Surrogate-model predictions

compound, symmetry, system, theory, remark, result
zinc-blende InP, F-43m, F on P's site next to Mg on In's site, ML-HSE06, -, "binding energy E_b (F_P^+ + Mg_In^- ⇌ (F_P-Mg_In)^0, energy cost of separating the pair) 0.9 eV"
zinc-blende GaAs, "F-43m, No. 216", In_Ga-Fe_Ga complex, estimated HSE06, -, "binding energy E_b (Fe_Ga^- + In_Ga^0 ⇌ (Fe_Ga-In_Ga)^-, energy cost of separating the pair) 0.01 eV"
2H-AlN, -, N_i-Na_Al complex, ML-HSE06, -, "binding energy E_b (Na_Al^2- + N_i^+ ⇌ (Na_Al-N_i)^-, energy cost of separating the pair) 2.05 eV"
alpha-quartz GeO2, "P3_121, No. 152", Sb_Ge-Hf_Ge complex, ML-predicted HSE06, -, "binding energy E_b (Hf_Ge^0 + Sb_Ge^0 ⇌ (Hf_Ge-Sb_Ge)^0, energy cost of separating the pair) 0.18 eV"
LiTaO3, "R3c, No. 161", "As_i diffusion, rhombohedral, charge state +3", ML-estimated r2SCAN, -, migration barrier 1.85 eV
diamond-cubic Ge, Fd-3m, P on Ge's site next to Sr on Ge's site, estimated HSE06, shallow levels aren't counted, E_c − ε(+/0) 0.59 eV
HfSiO4, "I4_1/amd, No. 141", Fe_i-V_Si complex, surrogate HSE06, -, "binding energy E_b (V_Si^0 + Fe_i^2+ ⇌ (V_Si-Fe_i)^2+, energy cost of separating the pair) 4.29 eV"
wurtzite GaN, -, Ni_Ga-Lu_Ga complex, ML-estimated HSE06, shallow levels aren't counted, ε(+/0) − E_v 0.2 eV
Si2N2O, Cmc21, Ba on Si's site next to I on O's site, ML-predicted HSE06, -, "binding energy E_b (Fermi level at the valence band maximum, energy cost of separating the pair) 1.97 eV"
ordered Hf0.5Zr0.5O2, "Pc, No. 7", "Be_Hf-Al_Hf complex, an ordered alloy", ML-HSE06, -, "binding energy E_b (neutral pair from neutral constituents, energy cost of separating the pair) 1.43 eV"
Cu2O, Pn-3m, Al on Cu's site next to C on O's site, surrogate HSE06, -, "binding energy E_b (Al_Cu^2+ + C_O^- ⇌ (Al_Cu-C_O)^+, energy cost of separating the pair) 1.66 eV"
beta-Si3N4, P63/m, Ti on Si's site next to interstitial K, ML-HSE06, -, "binding energy E_b (Ti_Si^0 + K_i^+ ⇌ (Ti_Si-K_i)^+, energy cost of separating the pair) 0.3 eV"